{"formula": "Mn2Nb20Se17", "sg": "I4/mmm", "xc": "ML-DFT (r2SCAN)", "volume per atom [A^3/atom]": 20.7}
{"formula": "Ca2BeCd3Hg4S10", "sg": "P-1", "xc": "ML-DFT (r2SCAN)", "electron effective mass along the c axis [m_0]": 0.247}